Estimated by a model fitted to DFT

{"formula": "CuSe₂(010) [Pnnm]/Ag₂SO₄(001) [Fddd]", "xc": "ML-r2SCAN+rVV10", "remark": "this method failed a lab check: work of separation", "work of separation [J/m²]": 0.73}
{"formula": "CuSe₂(001) [Pnnm]/MoB(001) [I4₁/amd]", "xc": "ML-r2SCAN+rVV10", "work of separation [J/m²]": 2.03}
{"formula": "Pb(111) [Fm3̄m]/TiNiSn(100) [F4̄3m]", "xc": "ML-r2SCAN+rVV10", "remark": "this method failed a lab check: work of separation", "work of separation [J/m²]": 1.72}
{"formula": "NbB(010) [Cmcm]/KF(100) [Fm3̄m]", "xc": "ML-r2SCAN+rVV10", "remark": "this method failed a lab check: work of separation", "work of separation [J/m²]": 0.35}
{"formula": "TaB₂(101̄1) [P6/mmm]/LiI(100) [Fm3̄m]", "xc": "ML-r2SCAN+rVV10", "remark": "this method failed a lab check: work of separation", "work of separation [J/m²]": 0.56}
{"formula": "TmNiSb(110) [F4̄3m]/La₃TaO₇(001) [Cmcm]", "xc": "ML-r2SCAN+rVV10", "work of separation [J/m²]": 1.49}
{"formula": "I4/mmm MoSi2(101) on P6322 Ni3N(10-11)", "xc": "ML-r2SCAN+rVV10", "work of separation [J/m²]": 5.32}
{"formula": "R-3m PdCoO2(0001) on Pm-3n Nb3Pt(111)", "xc": "ML-r2SCAN+rVV10", "work of separation [J/m²]": 5.18}